Si solute in Ni at 400 K
functional: ML-DFT (r2SCAN)
Gibbs energy of GB segregation: -0.43 eV

LaMg4Zr3Mn12W4 (F-43m)
functional: ML-DFT (r2SCAN)
plasma frequency: 1.54 eV

Mg4Zn3O7 (P63), (10-11) slab, from the bulk band edges
functional: ML-DFT (r2SCAN)
ionization potential (IP): 5.66 eV

GaAs0.75P0.25/AlAs0.6875P0.3125 on a (001) In0.25Ga0.75As substrate
functional: ML-HSE06 + spin-orbit coupling
remark: this method failed a lab check
valence band offset (GaAs0.75P0.25 relative to AlAs0.6875P0.3125): 0.60 eV

Cr2Au2C (P-3m1)
functional: ML-DFT (r2SCAN)
elastic shear modulus: 62 GPa

LaAl0.5Y0.5O3/LaScO3 on BaTi0.5Ge0.5O3(001)
functional: an ML model of a dielectric-dependent hybrid + spin-orbit coupling
remark: this method failed a lab check
conduction band offset (LaScO3 relative to LaAl0.5Y0.5O3): -0.50 eV

monolayer MoSe2 on ZrSiSe
functional: ML-r2SCAN+rVV10 with HSE06 band edges
remark: this method failed a lab check
n-SBH: 1.19 eV

Ba2ZrMnPtSe6 (P3m1)
functional: ML-DFT (r2SCAN)
B0: 50.4 GPa

Sc(0001) on AlN(11−20) (wurtzite structure)
functional: ML-r2SCAN+rVV10 with HSE06 band edges
n-SBH: 2.22 eV

Li4WO5 (P-1), Li_i defect
functional: ML-hybrid DFT (HSE06)
remark: further charges may be stable
ε(+/0) − Ev: 4.13 eV

Mg(0001) on Ti-ended Ti2AlC(0001) (211 MAX structure)
functional: ML-r2SCAN+rVV10
remark: this method failed a lab check
W_sep: 2.68 J m-2

Dy3RaZrS7 (P63)
functional: ML-r2SCAN+rVV10
B0: 63 GPa

Hg2CdTe3 (Cc), interstitial Cd (Cd_i) diffusion, ion charge: 2, path: the easiest
functional: ML-r2SCAN+rVV10 on a learned potential's paths
migration barrier Em: 0.51 eV

TbRuGe (P3), (0001) slab
functional: ML-DFT (r2SCAN)
electron work function: 2.92 eV

KSmTe2 (R-3m)
functional: ML-r2SCAN and r2SCAN+rVV10
low-frequency dielectric constant: 12.3

Cs4Re6(GeN)4S9 (P-1), (001) surface
functional: ML-r2SCAN+rVV10
surface energy γ: 0.22 J m-2